Read every value below as a machine-learned estimate of what the stated method would give, not as a calculation or measurement. Some random noise has been added.

With the ML-predicted HSE06 functional, the association energy (energy released on pairing, with all species neutral) for vanadium substituting for Y as a nearest neighbour of a vacancy left by a missing O atom in bixbyite Y2O3 works out to 1.1 eV.
Entry for the nearest-neighbour pair of an interstitial O atom and Ag on the Sn sublattice in litharge-type SnO: ML-predicted HSE06 defect binding energy (pair and separate parts all uncharged, positive means bound) = 0.3 eV.
Question: For S substituting for As directly beside Co at a site normally held by Ga in In0.5Ga0.5As, with In and Ga in alternate (001) planes (the real alloy is mostly random), what is the pair binding energy (neutral charge states, negative if unbound) in ML-predicted HSE06? Answer: about 0.57 eV.
The ML-predicted HSE06 neutral binding energy (referenced to the two isolated neutral defects, positive if pairing is favoured) for the nearest-neighbour pair of a single Ti interstitial and interstitial Na in SnO2 is 0.74 eV.
As for interstitial Ni with the Ni_i defect as its nearest neighbour in wurtzite AlN, the pair binding energy (energy of the isolated neutral defects minus that of the neutral pair) with ML-predicted HSE06 comes out at about 2.29 eV.
With ML-predicted HSE06, the pair binding energy for a single Si atom replacing Hf directly beside one Ru atom in place of a host Hf atom in monoclinic HfO2 (remark: all defects neutral) is 0.8 eV.
For Sb at a site normally held by O with an interstitial Ag atom as its nearest neighbour in θ-Al2O3, the pair stabilization energy (energy saved by combining two neutral defects into a neutral complex) expected from ML-predicted HSE06 is 3.0 eV.
ML-predicted HSE06 pair dissociation energy (energy needed to split the neutral pair into isolated neutral defects) for a defect pair in bulk 2H-WS2 with a single H atom replacing S next to an interstitial Zn atom: 1.4 eV.
The complex binding energy (sum of the two neutral formation energies minus that of the neutral pair) for Br occupying one Te site in the first coordination shell of a single Ti atom replacing Cd in CdTe (F-43m), according to ML-predicted HSE06, is 0.3 eV.
According to ML-predicted HSE06, the defect-pair binding energy (all species neutral, positive for attraction) for a defect pair in monolayer MoTe2 with an added Ti atom on top of the layer next to one Ti atom adsorbed on the sheet equals about 2.3 eV.
We report the ML-predicted HSE06 neutral-pair binding energy for F occupying one O site in the first coordination shell of Sr on the Ce sublattice in fluorite CeO2 as about 3.4 eV.
